Estimates, from a fitted model

Columns: ML-estimated band gap [eV]; ML-estimated highest optical mode frequency [cm⁻¹]; ML-estimated thermal conductivity [W/(m K)]; ML-estimated formation enthalpy [eV/atom]
RbPbCO3F 4.30 1370 0.89 -1.88
AgGe3InSe8 1.86 309 0.66 -0.39
Tl2Sr3S4 2.66 253 1.43 -1.70
Na2CdSiSSe3 2.77 503 0.75 -0.97
BaAl2S4 5.01 525 1.95 -1.81
CoCl0.15O0.85 2.66 558 5.1 -1.22
CsInH8N4 3.31 3304 1.90 -0.27
Mg2.97Zn0.03P2O8 7.76 1170 3.84 -3.02
Rb3Dy6BrO10 4.88 602 1.56 -3.32
Sr4SnRu3O12 0.62 711 1.97 -2.19
Nd2S2O7 6.02 1041 2.63 -2.69
BaS0.8Se0.2 3.53 193 3.31 -2.39
SrNa4P2 1.64 242 2.10 -0.68
Ba0.36Ca0.64Se 3.65 210 3.65 -2.31
Yb2Tl3AsSe6 0.96 220 0.55 -0.98
TlSbO4 2.55 745 11.6 -1.29
Re2.7Pr0.3Se4Cl 1.29 347 1.11 -0.66
Ca0.5Ba0.5F2 10.63 358 3.33 -4.23
HgH3I2N2O4 3.06 2644 0.81 -0.33
Mg1.2Ca1.8N2 2.71 550 5.7 -0.96
Fd-3m FeSb2Se4 0.53 245 1.13 -0.30
Cd0.95Zn0.05SiP2 2.22 496 11.3 -0.29
Dy2Fe3Sn2As3O16 2.19 862 2.03 -2.09
CH6SnNF3 4.84 2962 1.07 -0.97